Predictions of a model fitted to DFT for real and hypothetical materials (not first-principles results)

Calculations on amorphous Te72Ta28 oxide with ML-r2SCAN with HSE06's shift (remark: a learned potential made the glass; this method failed a lab check) yield an estimated Tauc optical gap of 3.70 eV. Calculations on Co3B4 in Immm with ML-vdW-DF3-opt2 yield an estimated bandgap of 0.00 eV. Calculations on the junction between AlAs and Ga0.9375In0.0625Sb, coherently strained to (001)-oriented Al0.3125Ga0.6875Sb with ML-HSE06 + spin-orbit coupling (remark: this method failed a lab check) yield a band offset CBM(In0.0625Ga0.9375Sb) − CBM(AlAs) of 0.16 eV. With ML-r²SCAN, we obtain for Pd in Ir at 600 K a GB segregation free energy of -0.34 eV. Calculations on WO3-Y2O3 glass (molar ratio 81:19) with ML-r2SCAN+rVV10 (remark: a learned potential made the glass) yield a ΔEf of -2.68 eV atom⁻¹. With ML-r²SCAN, we obtain for CdGeP in I2_12_12_1 (at 300 kelvin) a kL (no isotope scattering) of 4.2 W/(m·K). Calculations on CaB2O4 (calcium metaborate) in C2/c with ML-r²SCAN yield a valence-band hole effective mass of 3.6 m_0. With ML-r2SCAN+rVV10, we obtain for LiBi3Se5 in C2/m (remark: without LO-TO splitting) a highest-frequency Γ mode without LO–TO splitting of 286 1/cm.